Output of a DFT surrogate.

monolayer Bi2Se3 on Tl(0001) by ML-r²SCAN+rVV10 with HSE06 band edges (remark: this method failed a lab check) -> ΦBn -0.89 eV
1L-HfSe₂/TaS₂ interface by ML-r²SCAN+rVV10 with HSE06 band edges (remark: this method failed a lab check) -> ΦBn 1.14 eV